According to ML-r2SCAN with HSE06 band edges, antisite Bi on the S sublattice in monoclinic Bi3SbS6 (No. 11) (remark: further charges may be stable) has a (0/1−) charge transition level above the VBM of 0.67 eV. At the ML-r2SCAN+rVV10 with HSE06 band edges level, Cr on the Cu site in orthorhombic CuAs2N3 (No. 63) (remark: further charges may be stable) shows a (0/1−) charge transition level above the VBM of 1.93 eV. At the ML-DD-RSH-CAM level, F on O's site in Ge(SO3)2 (P21/c) (remark: further charges may be stable) shows a (0/1−) charge transition level above the VBM of 5.66 eV. According to ML-HSE06, F on Se's site in TeSe5 (C2) (remark: further charges may be stable) has a (0/1−) charge transition level above the VBM of 0.89 eV. According to ML-HSE06, interstitial Cu in Cs4Mg3H10 (Cmce) (remark: further charges may be stable) has a (0/1−) charge transition level above the VBM of 3.57 eV. At the ML-r2SCAN with HSE06 band edges level, Ni on the Li site in tetragonal Li4RaP2 (No. 131) (remark: further charges may be stable) shows a (0/1−) charge transition level above the VBM of 1.21 eV. At the ML-r2SCAN with HSE06 band edges level, S on the F site in cubic BaF2 (No. 225) (remark: further charges may be stable) shows a (0/1−) charge transition level above the VBM of 4.75 eV. At the ML-HSE06 level, Te on the S site in trigonal SnS2 (No. 164) (remark: further charges may be stable) shows a (0/1−) charge transition level above the VBM of 2.37 eV. At the ML-HSE06 level, a Cr vacancy in cubic Al4Cr2O9 (No. 199) (remark: further charges may be stable) shows a (0/1−) charge transition level above the VBM of 1.45 eV. According to ML-r2SCAN with HSE06 band edges, C on O's site in Y2O3 (Pnma) (remark: further charges may be stable) has a (0/1−) charge transition level above the VBM of 3.17 eV. At the ML-HSE06 level, antisite Si on the Te sublattice in tetragonal Tl2MgSiTe4 (No. 121) (remark: further charges may be stable) shows a (0/1−) charge transition level above the VBM of 0.56 eV. At the ML-DD-RSH-CAM level, O on the P site in tetragonal Ga2AsP (No. 115) (remark: further charges may be stable) shows a (0/1−) charge transition level above the VBM of 1.14 eV. According to ML-HSE06, Co on the O site in monoclinic K2Ca6Si4O15 (No. 13) (remark: further charges may be stable) has a (0/1−) charge transition level above the VBM of 3.99 eV. At the ML-HSE06 level, a N self-interstitial in orthorhombic MgGeN2 (No. 33) (remark: further charges may be stable) shows a (0/1−) charge transition level above the VBM of 2.85 eV. At the ML-HSE06 level, antisite Ta on the Fe sublattice in orthorhombic FeTaO4 (No. 30) (remark: further charges may be stable) shows a (0/1−) charge transition level above the VBM of 3.63 eV. According to ML-HSE06, In on the Si site in monoclinic ZnSiS3 (No. 15) (remark: further charges may be stable) has a (0/1−) charge transition level above the VBM of 0.72 eV.